# Learned estimates of DFT results for possibly hypothetical materials (not simulated directly)

P4/mmm CoPt(100) on Fm-3m CaSe(100) | ML-r2SCAN+rVV10 with HSE06 band edges (remark: this method failed a lab check) | Ec − EF at the interface: 1.1 eV
Pt1 Ta3 Ti2 (Cmmm), (150) surface | ML-PBEsol | surface energy γ: 2.6 J/m^2
Ge3 Pt2 Si3 Sr4 (P6/mmm), (101̄0) surface | ML-r²SCAN | ΔE_ads(CH₃) at the r²SCAN level: 0.1 eV
Ag(001) bonded to Ca-ended CaZrO₃(010) | ML-r2SCAN+rVV10 (remark: this method failed a lab check) | reversible work per unit area to separate the interface into two free surfaces: 0.8 J/m^2
Nb2In2C (P63/mmc), (21-30) surface | ML-r2SCAN+rVV10 | surface energy γ: 1.9 J/m^2
ZnS (F-43m), Ge on S's site | an ML model of the study of a defect (r2SCAN, against HSE06's band edges) (remark: further charges may be stable) | mid-gap defect formation energy in the most favourable chemical-potential limit: 2.7 eV
Cu2 Mn21 Ta3 Ti6 (Pmmm) | ML-PBEsol | resistivity ρ at 300 K: 119 μΩ·cm
Ba3 O6 Zn1 (R3̄), Ba vacancy migration, ion charge: 2, path: the easiest | ML-HSE06 on a learned potential's paths | migration barrier: 1.0 eV
Sb2 Sn2 Te5 (P3̄m1) | ML-HSE06+D3 | enthalpy of formation: -0.2 eV/atom
Li2 Mg1 O4 Ti1 (C2/m) | ML-r2SCAN+U (remark: without LO-TO splitting) | highest Γ-point phonon frequency: 666 cm-1
Sc₂Ti₂O₇ on GaSb | ML-r2SCAN with hybrid band edges (remark: a learned potential made the glass; this method failed a lab check) | CBO (Sc₂Ti₂O₇ relative to GaSb): 1.2 eV
Cmcm SrSn(010) on Cmc21 Al4CO4(110) | ML-r2SCAN+rVV10 (remark: this method failed a lab check) | work per unit area to separate the interface into two free surfaces: 1.0 J/m^2
As1 B7 P6 (P3m1) | ML-r²SCAN | predicted energy band gap: 1.2 eV
aluminum-tellurium-sulfur glass (20 at.% Al, 71 at.% Te and 9 at.% S) | ML-r2SCAN with HSE06's shift (remark: a learned potential made the glass; this method failed a lab check) | predicted Tauc optical gap: 0.7 eV
KAc2SbTe2 (P-3m1) | ML-r2SCAN+rVV10 | predicted energy band gap: 1.1 eV
Be1 Fe1 O4 V1 (Imma) | ML-r2SCAN+U | predicted energy band gap: 0.5 eV
MgS₁₋ₓSeₓ (x = 0.5625)/InAs₀.₅₆₂₅P₀.₁₈₇₅Sb₀.₂₅ heterostructure, pseudomorphic on ZnTe(110) | ML-HSE06+SOC (remark: this method failed a lab check) | conduction-band offset (InAs₀.₅₆₂₅P₀.₁₈₇₅Sb₀.₂₅ minus MgS₀.₄₃₇₅Se₀.₅₆₂₅): -1.0 eV
Ca1 H6 Pt1 (R3̄m) | ML-HSE06 | electronic part of the relative permittivity (εel): 4.6
amorphous Si85Ni15 oxide | ML-r2SCAN+rVV10 (remark: a learned potential made the glass) | gravimetric density: 2.4 g/cm3
Ag on GaSb(110) | ML-r²SCAN | interfacial energy per unit area (γ_int): 0.7 J/m^2
γ-Na₂UF₆ | ML-r2SCAN+U (remark: without LO-TO splitting) | highest Γ-point phonon frequency: 475 cm-1
germanium-selenium-sulfur glass (23 at.% Ge, 44 at.% Se and 33 at.% S) | ML-r²SCAN (remark: a learned potential made the glass) | dielectric constant κ (static): 6.5
Cd3 O6 U1 (P2₁/c) | ML-r²SCAN (remark: without LO-TO splitting) | highest Γ-point phonon frequency: 710 cm-1
In₀.₃₇₅Al₀.₅₆₂₅Ga₀.₀₆₂₅As/CdₓMg₁₋ₓS (x = 0.5625) heterostructure, pseudomorphic on Cd₀.₅₆₂₅Mg₀.₄₃₇₅S(001) | ML-HSE06+SOC (remark: this method failed a lab check) | valence-band offset (In₀.₃₇₅Al₀.₅₆₂₅Ga₀.₀₆₂₅As minus Cd₀.₅₆₂₅Mg₀.₄₃₇₅S): 1.6 eV